Machine-learning estimates, not calculations

surrogate r2SCAN+rVV10 gives a Mo₃Al₂C (110)/Sr₃SiO (001) junction (remark: this method failed a lab check: work of separation) a work of separation of 2 J/m². surrogate r2SCAN+rVV10 gives P6/mmm CoSn(10-10) on P63/mmc La(0001) a work of separation of 2.9 J/m². surrogate r2SCAN+rVV10 predicts that a Mo₂C (101)/Fe (110) junction has a work of separation of 4.2 J/m². surrogate r2SCAN+rVV10 gives a Ni₃Si (100)/SiO₂ (100) (P4₁2₁2) junction (remark: this method failed a lab check: work of separation) a work of separation of 2.4 J/m². surrogate r2SCAN+rVV10 predicts that a ZrTe (101̄1)/FePt (100) junction has a work of separation of 3.5 J/m². surrogate r2SCAN+rVV10 predicts that a Cu₃Al (001)/SrHBr (001) junction (remark: this method failed a lab check: work of separation) has a work of separation of 0.4 J/m². surrogate r2SCAN+rVV10 gives CuAu (101) deposited on PtCoO₂ (011̄2) (delafossite type) (remark: this method has passed no lab check, and failed one on pairs that react) a work of separation of 1.9 J/m². surrogate r2SCAN+rVV10 gives P-6m2 MoP(10-10) on P4mm BaTiO3(100) (remark: this method failed a lab check: work of separation) a work of separation of 1.2 J/m².